Learned estimates of DFT results for possibly hypothetical materials (not first-principles results).

We ran ML-HSE06 on Al3Zn3AsSe4S2 (C2/m) and found that its predicted band gap is 2.48 eV.
When DyAlO3 (Pnma) is calculated with ML-HSEsol (remark: 4f levels left out), the predicted band gap is 7.49 eV.
When C3H14FGe2InP2O7 (P-1) is calculated with ML-HSE06, the predicted band gap is 5.74 eV.
When ZnNiAs2O7 (P2_1/c) is calculated with ML-HSE06, the predicted band gap is 4.17 eV.